formula & space group & theory & lowest plasmon energy [eV] \\
\hline
LaP₂Y₂ & P4/mbm & ML-DFT-r2SCAN & 14.7 \\
C₆Hf₁₀Si & P3̄m1 & ML-DFT-r2SCAN & 19.4 \\
Au₃Bi₄Zn₂ & C2/m & ML-DFT-r2SCAN & 11.6 \\
U3AgSb2As6 & I4/mmm & ML-DFT-r2SCAN & 16.8 \\
IrPdPt₂ & P4/mmm & ML-DFT-r2SCAN & 21.2 \\
Ca₄IrPt₂Sc₆Zn & Amm2 & ML-DFT-r2SCAN & 11.7 \\
IrPtRh & Cmcm & ML-DFT-r2SCAN & 13.0 \\
GaSc₅Zn₄ & P4/mmm & ML-DFT-r2SCAN & 13.6 \\
Mg₃MoNi₉Sr & Cmcm & ML-DFT-r2SCAN & 10.6 \\
Mn₅Nb₄Pt₂Rh & P4/mmm & ML-DFT-r2SCAN & 12.8 \\
PPt₂RhZn₄ & P6̄m2 & ML-DFT-r2SCAN & 16.4 \\
CoGeRh₄Zn₂ & P4/mmm & ML-DFT-r2SCAN & 18.8 \\
Heusler AlCu₂Ti & - & ML-DFT-r2SCAN & 15.1 \\
As₁₂Ir₂Si₃SnTa₆ & C2/m & ML-DFT-r2SCAN & 20.5 \\
AlAu₂Mg & P6₃/mmc & ML-DFT-r2SCAN & 12.0 \\
In₆LaZn & Pmm2 & ML-DFT-r2SCAN & 11.5 \\